Machine-learning estimates, not calculations

Task: estimate the ML-estimated HSE06 result for a vacancy of O next to interstitial Ni in hexagonal La2O3.
Answer: binding energy evaluated at mid-gap 0.36 eV

Task: estimate the ML-estimated HSE06 result for a vanadium interstitial paired with a substitutional arsenic impurity at the oxygen site in ceria (CeO2).
Answer: pair binding energy (As_O[-] + vanadium_i[3+] ⇌ (As_O-vanadium_i)[2+], energy released on pairing) 1.28 eV

Q: What does surrogate HSE06 give for a complex of a Cl_Si substitution and interstitial Na in diamond cubic Si?
A: The binding energy in the neutral charge state is 1.02 eV.

Task: estimate the ML-estimated HSE06 result for a complex of carbon substituting for oxygen and scandium replacing a magnesium atom in rock-salt MgO.
Answer: energy released by the reaction C_O(+2) + Sc_Mg(+1) → C_O–Sc_Mg(+3) -0.75 eV